1. TlAsS2 (space group P-1): ML-r²SCAN net moment 0.000 μB per atom
2. AlB2-type YbSi₂(112̄1) on a ferroelectric orthorhombic HfO₂(100) substrate: ML-r2SCAN+rVV10 with HSE06 band edges (remark: this method failed a lab check) hole barrier 4.61 eV
3. Li3AlH6 (space group P21/c), at 300 K: ML-r²SCAN median speed (heat carriers) 4.52 km/s
4. Ti₆NbPd₅ (space group P3̄m1, #164): ML-r²SCAN mean sound speed 2.66 km/s